| Crystal | Space group | Case | Theory | Remark | Result |
|---|---|---|---|---|---|
| Al2Zn4Ni7Ir10 | Pbam | - | ML-r²SCAN | - | cohesive energy 5.34 eV/atom |
| MgMn2Te4 | Fd-3m | - | ML-r2SCAN+rVV10 | - | spin polarisation at Fermi level 99 % |
| Rb2Li2CeO4 | C2/m | - | ML-r²SCAN | - | electron density of states mass 31 m_e |
| C18H32CdN6O8 | C2 | Ca_O center | ML-HSE06 | further charges may be stable | transition level below conduction band (+1/0) 3.26 eV |
| ErAgP2Te6 | P-31c | - | ML-r2SCAN+rVV10 shifted to the HSE06 gap | - | birefringence at 589 nm 0.81 |
| Sr2IrSb | Amm2 | - | ML-r²SCAN | - | reflectance (650 nm) 45.1 % |
| TlAlS2 | I4/mcm | - | ML-r2SCAN+rVV10 | - | hole mass (along c) 1.62 m_e |
| t-HfO2(100) grown on TiNiRu(110) (F-43m) | - | - | ML-r2SCAN+rVV10 | - | shortest distance across 1.92 Å |
| Th2HgTe | Fm-3m | - | ML-r2SCAN+rVV10 | - | interband ε2 (1 eV) 33.5 |
| C2/m Ga2O3(100) on R-3m CuRhO2(01-12) | - | - | ML-r2SCAN+rVV10 | - | shortest distance across 1.95 Å |
| In3AlS6 | R3 | - | ML-r2SCAN+rVV10 | - | mean sound speed 3.02 km/s |
| Fr4MnCl6 | R-3c | - | ML-r2SCAN+U+rVV10 | - | largest atomic moment 4.6 μB |
| Ca5Hg2Ge3Te10 | R3c | - | ML-r2SCAN+rVV10 | - | predicted gap slope with log volume 1.33 eV |
| In3AsS3 | Cm | - | ML-HSE06 | - | reflectance below the gap 0.186 |
| Sr3Y10Sn2O20 | R-3c | - | ML-r²SCAN | - | electron polaron binding 223 meV |
| NaGaCl4 | P2_12_12_1 | - | ML-r2SCAN+rVV10 and r2SCAN | - | hole polaron binding 201 meV |